Properties predicted by machine learning for possibly hypothetical materials.

[ML-r2SCAN+rVV10] CoPSe₄ (R3m) (remark: without LO-TO splitting): top optical phonon = 439 cm⁻¹
[ML-r2SCAN meta-GGA] Mg₇Mn₇V₇Ga₃Ir₈ (F-43m) (remark: without LO-TO splitting): top optical phonon = 342 cm⁻¹
[ML-r2SCAN+U] RbV(HSbO₃)₂ (Cmc2₁) (remark: without LO-TO splitting): top optical phonon = 3492 cm⁻¹
[ML-r2SCAN+rVV10] Cs₂LiNbSe₄ (P-1) (remark: without LO-TO splitting): top optical phonon = 389 cm⁻¹
[ML-r2SCAN+rVV10] RbAu₃Se₂ (P-3m1) (remark: without LO-TO splitting): top optical phonon = 238 cm⁻¹
[ML-HSE06 hybrid DFT] BaThNb2O8 (C2) (remark: without LO-TO splitting): top optical phonon = 828 cm⁻¹
[ML-r2SCAN meta-GGA] MnAgC₂ (R-3m) (remark: without LO-TO splitting): top optical phonon = 1174 cm⁻¹
[ML-r2SCAN meta-GGA] NbRh6O7F10 (I-43d) (remark: without LO-TO splitting): top optical phonon = 792 cm⁻¹
[ML-r2SCAN meta-GGA] PtTi₂O₆ (Pbcn) (remark: without LO-TO splitting): top optical phonon = 814 cm⁻¹
[ML-r2SCAN+U] mozartite CaMnSiO₄(OH) (remark: without LO-TO splitting): top optical phonon = 2788 cm⁻¹
[ML-r2SCAN meta-GGA] RbNa₂Pd₆Cl₁₅ (C2/m) (remark: without LO-TO splitting): top optical phonon = 357 cm⁻¹
[ML-r2SCAN meta-GGA] Ba₃Ca₂O₅ (P1) (remark: without LO-TO splitting): top optical phonon = 475 cm⁻¹
[ML-r2SCAN meta-GGA] Ce₃Si₆N₁₁ (P6₃/mmc) (remark: without LO-TO splitting): top optical phonon = 1133 cm⁻¹
[ML-r2SCAN+U] CuBe₂CoO₄ (P6₃/mmc) (remark: without LO-TO splitting): top optical phonon = 904 cm⁻¹
[ML-r2SCAN meta-GGA] WS (Pm-3m) (remark: without LO-TO splitting): top optical phonon = 312 cm⁻¹
[ML-r2SCAN meta-GGA] BaCaBSbS₆ (P-1) (remark: without LO-TO splitting): top optical phonon = 825 cm⁻¹
[ML-r2SCAN+U] Mn2GeO4 (Pnma) (remark: without LO-TO splitting): top optical phonon = 778 cm⁻¹
[ML-r2SCAN meta-GGA] Al₈SiO₁₄ (Cm) (remark: without LO-TO splitting): top optical phonon = 1023 cm⁻¹
[ML-r2SCAN meta-GGA] Sr₃Ca₆Ga₄Pd₄O₂₃ (Imma) (remark: without LO-TO splitting): top optical phonon = 740 cm⁻¹
[ML-r2SCAN+rVV10] Lu8Hf3Se18 (C2/m) (remark: without LO-TO splitting): top optical phonon = 230 cm⁻¹
[ML-HSEsol] Al9Sb7Te3 (Cm) (remark: without LO-TO splitting): top optical phonon = 375 cm⁻¹
[ML-r2SCAN meta-GGA] CrVO₃ (P2₁/m) (remark: without LO-TO splitting): top optical phonon = 707 cm⁻¹
[ML-r2SCANh] YAgOS (Pcca) (remark: without LO-TO splitting): top optical phonon = 565 cm⁻¹
[ML-r2SCAN+rVV10] Ba₇CaZnSb₄As₂ (C2/m) (remark: without LO-TO splitting): top optical phonon = 214 cm⁻¹